compound, symmetry, case, theory, result
trigonal BaSr2As2, "P-3m1, trigonal", -, ML-r2SCAN+rVV10, "lattice contribution to the thermal conductivity at 300 K (directional average, single isotope per element, r2SCAN + BTE) 2.02 W/mK"
chalcopyrite Ga2SbAs, -, temperature: 300, ML-DFT (r2SCAN), "lattice contribution to the thermal conductivity at 300 K (directional average, single isotope per element, r2SCAN + BTE) 23.0 W/mK"
rhombohedral Sr2Pt3O8, "R-3m, rhombohedral", at a temperature of 300 K, ML-DFT (r2SCAN), phonon thermal conductivity of the isotopically pure crystal 21.9 W/mK
hexagonal KZnSb, "P63/mmc, hexagonal", temperature: 300, ML-r2SCAN+rVV10, "lattice contribution to the thermal conductivity at 300 K (directional average, single isotope per element, r2SCAN + BTE) 3.4 W/mK"
triclinic Cs6Ba4Pa2HgS13, "P-1, triclinic", at a temperature of 300 K, ML-r2SCAN+rVV10, phonon thermal conductivity of the isotopically pure crystal 0.63 W/mK
CaVP4O12, C2/c, at 300 K, ML-r2SCAN+U, phonon thermal conductivity of the isotopically pure crystal 1.19 W/mK
orthorhombic Nd4O4Se3, "Amm2, orthorhombic", at a temperature of 300 K, ML-DFT (r2SCAN), phonon thermal conductivity of the isotopically pure crystal 5.3 W/mK
cubic LiScAgRhF10, "Fm-3m, cubic", at a temperature of 300 K, ML-DFT (r2SCAN), phonon thermal conductivity of the isotopically pure crystal 1.50 W/mK
orthorhombic SmIn2RhSe4S2, "Pnma, orthorhombic", temperature: 300, ML-DFT (r2SCAN), "lattice contribution to the thermal conductivity at 300 K (directional average, single isotope per element, r2SCAN + BTE) 1.68 W/mK"
trigonal CsHg2AlTe4, "P3121, trigonal", temperature: 300, ML-DFT (r2SCAN), "lattice contribution to the thermal conductivity at 300 K (directional average, single isotope per element, r2SCAN + BTE) 0.310 W/mK"
K4MgPu3O12, P1, at 300 K, ML-r2SCAN+U, phonon thermal conductivity of the isotopically pure crystal 2.17 W/mK
tetragonal Li2MgNb4Ru4Ge4, "P-42m, tetragonal", temperature: 300, ML-DFT (r2SCAN), "lattice contribution to the thermal conductivity at 300 K (directional average, single isotope per element, r2SCAN + BTE) 14.8 W/mK"
rhombohedral BaSiB2O6, "R-3c, rhombohedral", at a temperature of 300 K, ML-DFT (r2SCAN), phonon thermal conductivity of the isotopically pure crystal 6.1 W/mK
AlGaAg4B2O8, P-1, at 300 K, ML-DFT (r2SCAN), phonon thermal conductivity of the isotopically pure crystal 2.41 W/mK
monoclinic Na2HfTeSeS, "C2/m, monoclinic", at a temperature of 300 K, ML-DFT (r2SCAN), phonon thermal conductivity of the isotopically pure crystal 1.42 W/mK
tetragonal TlTaO3, "P41212, tetragonal", temperature: 300, ML-DFT (r2SCAN), "lattice contribution to the thermal conductivity at 300 K (directional average, single isotope per element, r2SCAN + BTE) 1.66 W/mK"